Machine-learning estimates for materials that may not exist:

Within ML-r2SCAN meta-GGA, La3Al17Sn4BiP6 (I4/mcm) is found to have a plasma frequency of 2.50 eV.
MgRu4Si3 (Im-3m) was studied in ML-r2SCAN meta-GGA, where its plasma frequency equals 6.34 eV.
Ca2LaPdPt2Sn3 (Amm2) was studied in ML-r2SCAN meta-GGA, where its plasma frequency equals 3.52 eV.
Within ML-r²SCAN, from the Fermi surface, AlMg3Rh (C2/m) is found to have a mean plasma frequency of 4.62 eV.